ML-r2SCAN+rVV10 with HSE06 band edges predicts that tetragonal ZnF2(100) grown on SiO2(100) (P4_12_12) has a valence band offset ΔE_v (positive if lower in SiO2) of -0.69 eV.

ML-r2SCAN+rVV10 with HSE06 band edges gives monoclinic Cu2SiS3(010) grown on monoclinic HfS3(001) a valence band offset ΔE_v (positive if lower in HfS3) of 0.84 eV.

ML-DFT (r2SCAN) predicts that the (100) surface of SrCoAs2 in Cmcm has a surface energy σ of 0.80 J m⁻².

ML-DFT-PBEsol predicts that a (112) slab of Cu6La8S28Ta9Y2 in P4mm, No. 99 has a work function Φ of 3.82 eV.

ML-r2SCAN+rVV10 gives a (130) slab of AsNbTa3 in Cmcm, No. 63 a work function Φ of 4.29 eV.

ML-r2SCAN+rVV10 predicts that Ba3InP in C2/m, No. 12 has a predicted E_gap of 0.00 eV.

ML-r2SCAN+rVV10 predicts that MnS2Zn in P3m1, No. 156 has a predicted E_gap of 2.35 eV.

ML-DFT (r2SCAN) gives As2CaO11Sn3Zr in Pm, No. 6 an effective mass of holes of 1.60 m_0.

ML-DFT (r2SCAN) predicts that a (0001) slab of Hf4MnS8 in R-3m, No. 166 has a surface energy σ of 0.36 J m⁻².

ML-DFT (r2SCAN) predicts that Ti5ThN4 in C2/m has a modulus of elasticity in shear of 102 GPa.

an ML model of a dielectric-dependent hybrid with spin–orbit coupling gives the β-Ga2O3/β-(Al0.625Ga0.375)2O3 interface on β-Ga2O3(001) (remark: this method failed a lab check) a conduction band offset ΔE_c (positive if lower in β-Ga2O3) of 1.09 eV.

ML-r2SCAN with HSE06's shift predicts that LaON glass (47 at.% La, 18 at.% O and 35 at.% N) (remark: a learned potential made the glass; this method failed a lab check) has a predicted band gap energy by the Tauc method of 2.49 eV.

ML-r2SCAN+rVV10 gives a (101) slab of F4O3Sb2 in Cmcm, No. 63 a surface energy σ of 0.58 J m⁻².

ML-hybrid DFT (HSE06) predicts that carbon at the arsenic position (C_As) in As6O24SrZr4 in R-3, No. 148 (remark: further charges may be stable) has a (0/-) level relative to the valence band maximum of 1.48 eV.

an ML model of a learned potential predicts that Se-Te-Si-Ga glass (27 at.% Te, 24 at.% Si and 11 at.% Ga, balance Se) has a mass density ρ_m of 3.92 g cm⁻³.

ML-r2SCAN with HSE06 band edges predicts that strontium at the potassium position (Sr_K) in potassium carbonate in C2/c, No. 15 (growth conditions most conducive to defect formation) (remark: further charges may be stable) has a defect formation enthalpy with the Fermi energy at midgap of -0.21 eV.

ML-hybrid DFT (HSE06) gives BaMgV4N8 in P-31m a high-frequency dielectric constant of 7.30.

ML-r2SCAN+rVV10 predicts that monolayer GaSe on VTe2 has a work per unit area to rigidly separate the interface of 0.25 J m⁻².

ML-DFT (r2SCAN) gives BaPdSi in Imm2, No. 44 a modulus of elasticity in shear of 22.4 GPa.

ML-DFT (r2SCAN) predicts that Pd14SbY in P4/mmm, No. 123 has a Drude plasma frequency of 3.45 eV.

ML-RPBE gives the (001) surface of Ni7In2SN2 in Amm2 a RPBE E_ad(CO) of -0.90 eV.

ML-DFT (r2SCAN) gives amorphous Si74Ta19Ti7 oxynitride with 7% N (remark: a learned potential made the glass) a formation energy E_f of -2.77 eV per atom.

ML-r2SCAN with HSE06's shift gives amorphous Si68W28Ge4 oxide (remark: a learned potential made the glass; this method failed a lab check) a predicted band gap energy by the Tauc method of 4.56 eV.

ML-r2SCAN+rVV10 gives Sr8La3YGa4Se20 in Pbcm an effective mass of holes of 1.25 m_0.

ML-r2SCAN+rVV10 predicts that BiCl4Te2 in P-1, No. 2 has an effective mass of holes of 2.97 m_0.

ML-r2SCAN+rVV10 gives cubic YB6(111)/cubic PtP2(100) (remark: this method failed a lab check) a work of separation (WoS) of 1.84 J m⁻².

ML-r2SCAN+rVV10 with HSE06 band edges predicts that 1L MoTe2 on a Ni(111) electrode (remark: this method failed a lab check) has a Schottky barrier to the conduction band of 0.71 eV.

ML-DFT (r2SCAN) predicts that the (11-3) surface of Tm3ScO6 in P21/c (remark: 4f levels left out) has an ionisation energy of 6.06 eV.

ML-r2SCAN+rVV10 predicts that Se-Te-Ge-Sb glass (33 at.% Te, 14 at.% Ge and 11 at.% Sb, balance Se) (remark: a learned potential made the glass) has a ΔE_f of -0.07 eV per atom.

ML-DFT (r2SCAN) predicts that AlAsO6Si in Pc, No. 7 has a predicted E_gap of 3.38 eV.

ML-HSE06 with spin–orbit coupling gives the GaN/In0.125Al0.375Ga0.5N interface on Al0.25Ga0.75N(0001) (remark: this method failed a lab check) a conduction band offset ΔE_c (positive if lower in GaN) of 0.03 eV.

ML-r2SCAN+rVV10 with HSE06 band edges gives a film of cubic LaTe(100) on cubic GaN(110) (remark: this method failed a lab check) a Schottky barrier to the conduction band of 0.65 eV.